All results below come from a machine-learned surrogate that estimates what the named method would give; none is a calculation or measurement. Some random noise has been added.

With the estimated r2SCAN functional, the best-site segregation energy (interface minus semiconductor interior) for an extra Fe atom between lattice sites at the plane of contact between a-Zr0.6Tm0.4O1.54N0.17 and Si(001) (remark: an idealized interface; a learned potential made the glass) works out to -2.12 eV.
With estimated HSE06, the E_bind for neutral defects (positive if bound) for a nearest-neighbor Vac_O–Sᵢ pair in beta-gallium sesquioxide (C2/m) is 5.9 eV.
In the case of the Ru interstitial at the Ge(001) face beneath a layer of HfSn (relaxed from COD 2310242) (remark: an idealized interface), the bulk-to-interface transfer energy (dopant energy at the best interface site minus that in the semiconductor) from estimated r2SCAN is -3.2 eV.
Estimated r2SCAN+rVV10 | Rh(001) bonded to Sc2O3(110) (bixbyite type) with F at 1.5 atoms per nm² in between (remark: this method failed a lab check: a work of adhesion's change between two substrates) | relaxed work of separation | 1.7 J m-2
The predicted binding energy E$_b$ for neutral defects (isolated defects minus complex) for the complex formed by selenium incorporated on the oxygen sublattice and a titanium interstitial in rutile TiO$_2$, using estimated HSE06, is about 0.00 eV.
This section concerns a missing Ge atom paired with Br on the Si site (VGe–BrSi) in zincblende Si0.5Ge0.5 (#216, an ordered alloy), whose binding energy (positive if they attract) (between neutral defects) in estimated HSE06 is about 2.7 eV.
Entry for Al on Zr's site next to As on O's site in monoclinic ZrO2 (P21/c): estimated HSE06 binding energy for neutral pair from neutral constituents (energy released on pairing) = about 2.1 eV.
For the interfacial work of separation for Ni(111) on Si3N4(0001) (α-silicon nitride structure) with F at a dose of 1.3e15 cm^-2 between them (remark: this method failed its lab check), the estimated r2SCAN+rVV10 value is 1.71 J m-2.
For Nb on Ge's site next to interstitial Cu in zinc-blende SiGe (F-43m, an ordered alloy), the E_bind for neutral defects (positive means attraction) expected from estimated HSE06 is 1.0 eV.
According to estimated HSE06, the complex binding energy (neutral pair from neutral constituents, positive means attraction) for the vacancy–Be complex (v_Sc–Be_Sc) in C-type scandium oxide equals 0.12 eV.
The estimated r2SCAN+rVV10 work of separation after relaxation for VB(101) (CrB type) coated with Pd(001), with Cl at 3.0 atoms per nm² at the boundary (remark: this method has passed no lab check, and failed one on pairs that react) is 2.4 J m-2.
The estimated HSE06 number for the association energy for neutral defects (> 0 is attractive) of Co on Si's site next to Hf on Si's site in diamond cubic Si (Fd-3m) is about 1.4 eV.
In estimated r2SCAN, the film-substrate work of separation (including relaxation, with the impurity remaining on the surface where it is more stable) associated with Ni(001) bonded to Pd-terminated PdCoO2(0001) (delafossite type) with 2.1 H atoms per square nanometre in between (remark: not checked against measurements) is 4.1 J m-2.
In this work, the impurity-modified work of separation for Sn(100) on RuB2(110) (ruthenium diboride type) with S at a coverage of 0.33 ML trapped beneath the film (remark: this method has passed no lab check, and failed one on pairs that react) at the estimated r2SCAN+rVV10 level is 1.03 J m-2.
The entry for Cl on As's site next to interstitial C in zinc-blende GaAs (F-43m) records the estimated HSE06 binding energy (positive if they attract) (between neutral defects) as 1.98 eV.
The value we adopt for the estimated HSE06 binding energy (positive if they attract) (between neutral defects) of the complex formed by a B interstitial defect and a Ga-for-Ge substitution in zincblende GeSi (an ordered alloy) is 1.6 eV.
This section concerns a film of Co(0001) on SiO2(101) (α-cristobalite structure) with Cr impurities at 4.9e14 cm⁻² at the interface (remark: not checked against measurements), whose interfacial work of separation in estimated r2SCAN is 0.7 J m-2.
